A fitted model's guesses for materials that may not exist (not calculations)

film of tetragonal HfO2(001) on InF3(10-11), lattice match 2
functional: ML-r2SCAN+rVV10 with HSE06 band edges
valence offset (film less substrate): 2.19 eV